A fitted model's guesses for known or invented materials (not first-principles results):

ML-hybrid DFT (HSE06) run on orthorhombic In1 O3 Sb1 (space group Pna21, no. 33), F dopant on an O site (remark: further charges may be stable) finished: trap level Et − Ev (+1/0) = 2.95 eV
ML-r2SCAN with HSE06 band edges run on tetragonal Li8 S1 Te3 (space group I4/mmm, no. 139), missing Te atom (remark: further charges may be stable) finished: trap level Et − Ev (+1/0) = 2.00 eV
ML-hybrid DFT (HSE06) run on cubic Eu1 F4 Li1 (space group P-43m, no. 215), missing Li atom (remark: further charges may be stable) finished: trap level Et − Ev (+1/0) = 0.79 eV
ML-r2SCAN with HSE06 band edges run on triclinic Hf3 O8 Zr1 (space group P-1, no. 2), Cl dopant on an O site (remark: further charges may be stable) finished: trap level Et − Ev (+1/0) = 4.78 eV